Neural-network predictions for materials that may not exist (not calculations)

[ML-r2SCAN] Ta4BeB7 (P6_3/mmc), (B_Be + Be_B) defect complex, charge: 0: energy to exchange two nearby atoms = 2.5 eV